Surrogate-model predictions

ML-estimated DFT (r2SCAN) gives In migration by the interstitial mechanism in SiC (F-43m) (3C, charge +3) a migration barrier of 3.27 eV.